Estimated by a model fitted to DFT

At the ML-predicted r2SCAN+rVV10 level, LiGa (111) on top of Zr5Al3C (0001) shows a work per unit area to separate the interface into two free surfaces of 1.74 J/m2.

According to ML-predicted r2SCAN+rVV10, the interface between Tl (0001) and MoO3 (100) (remark: this method failed a lab check: a work of adhesion's change between two substrates) has a reversible work per unit area to separate the interface into two free surfaces of 0.79 J/m2.

According to ML-predicted r2SCAN+rVV10, Pnma NiSi(001) on Pnma NiGe(101) has a work per unit area to separate the interface into two free surfaces of 3.17 J/m2.

According to ML-predicted r2SCAN+rVV10, ScB2 (11-20) on top of Ag (110) has a work per unit area to separate the interface into two free surfaces of 2.23 J/m2.